Estimates only: a machine-learned model predicted what each named method would give, and no value below is a calculation or measurement. Some random noise has been added.

Note on Ru(0001) on Zr-ended orthorhombic perovskite-type CaZrO3(010) with P at a coverage of 0.27 ML between them (remark: this method failed a lab check: a work of adhesion's change between two substrates): relaxed work of adhesion with ML-estimated r2SCAN+rVV10 is about 1.1 J/m².
For the work of separation for Pb(001) on Sn-ended 211 MAX-type Zr2SnC(0001) with F at 6.6 atoms per nm² between them (remark: this method has passed no lab check, and failed one on pairs that react), the ML-estimated r2SCAN+rVV10 value is 1.0 J/m2.
Going by ML-estimated r2SCAN+rVV10, the separation energy per unit area (after relaxation, impurity kept on the side that minimizes the energy) for a film of Mo(110) on NbB(111) (CrB structure) with a sheet density of 1.1e15 S atoms per cm² at the interface (remark: this method has passed no lab check, and failed one on pairs that react) should be about 1.7 J/m2.
According to ML-estimated r2SCAN, the work of adhesion (energy per area to part the interface into relaxed surfaces, leaving the impurity where the energy is lower) for rutile-type IrO2(110) covered first with 6.7 atoms/nm² of Cl and then with Au(111) (remark: not checked against measurements) equals 0.7 J/m2.
Entry for Si3N4(0001) (α-silicon nitride structure) covered first with 3.9 atoms of C per square nanometre and then with Rh(111) (remark: not checked against measurements): ML-estimated r2SCAN work of separation after relaxation = about 1.7 J/m2.
The ML-estimated r2SCAN value of the relaxed separation work (lower of the values for leaving the impurity on the film or on the substrate) for the Ru(0001)/Ti-ended PbTiO3(100) (tetragonal perovskite structure) stack with S at 0.20 monolayer coverage between the layers (remark: not checked against measurements) is 0.1 J/m².
Property: separation energy per unit area (after relaxation, impurity kept on the side that minimizes the energy); system: V(110) on LaInO3(100) (orthorhombic perovskite structure) with 9.6e14 Cl atoms per square centimetre trapped beneath the film (remark: this method failed a lab check: a work of adhesion's change between two substrates); ML-estimated r2SCAN+rVV10 value: 0.69 J/m².
When the AgMg(110)/IrO2(100) (rutile structure) interface with 2.4 atoms of P per square nanometre (remark: this method has passed no lab check, and failed one on pairs that react) is treated with ML-estimated r2SCAN+rVV10, the work of separation after relaxation is 3.6 J/m2.
Within ML-estimated r2SCAN+rVV10, the impurity-modified work of separation for Ga-ended 211 MAX-type Ti2GaC(0001) covered first with 2/3 ML of F and then with Pt(111) (remark: this method has passed no lab check, and failed one on pairs that react) comes to 2.0 J/m².
In this work, the relaxed interfacial work of separation for the Rh(001)/SiO2(0001) (quartz structure) junction incorporating Cl at 1.9 atoms per nm² (remark: not checked against measurements) at the ML-estimated r2SCAN level is 0.1 J/m2.
Note on Cu(111) on SrO-ended cubic perovskite-type SrTiO3(001) with 11.9 atoms of H per square nanometre between them (remark: not checked against measurements): relaxed film-substrate work of separation with ML-estimated r2SCAN is 0.56 J/m².
The ML-estimated r2SCAN+rVV10 functional places the relaxed work of separation (impurity left on the energetically preferred surface) for the W(110)/ZrN(001) (rock salt structure) boundary decorated with F at an areal density of 9.5 nm^-2 (remark: this method has passed no lab check, and failed one on pairs that react) at 1.12 J/m2.
This section concerns the Zr(0001)/Ti-ended TiB2(0001) (aluminium diboride structure) interface with 1.08 ML of Ti (remark: this method has passed no lab check, and failed one on pairs that react), whose relaxed separation work (lower of the values for leaving the impurity on the film or on the substrate) in ML-estimated r2SCAN+rVV10 is 3.98 J/m2.
We consider an interface holding 1.11 ML of C between Y(0001) and HfC(001) (rock salt structure) (remark: this method has passed no lab check, and failed one on pairs that react), for which the ML-estimated r2SCAN+rVV10 relaxed separation work (lower of the values for leaving the impurity on the film or on the substrate) is 2.0 J/m2.
The work of separation (relaxed separated slabs minus the joined interface, per unit area, with the impurity on its preferred side) for the Pd(001)/Pd-ended PdCoO2(0001) (delafossite structure) interface with 1 ML of B (remark: not checked against measurements), according to ML-estimated r2SCAN, is 4.1 J/m².
As for CrB-type NbB(111) covered first with C at a coverage of 1/2 ML and then with Mo(110) (remark: this method has passed no lab check, and failed one on pairs that react), the interfacial work of separation (both surfaces relaxed, impurity retained by the one that binds it more strongly) with ML-estimated r2SCAN+rVV10 comes out at 4.7 J/m2.
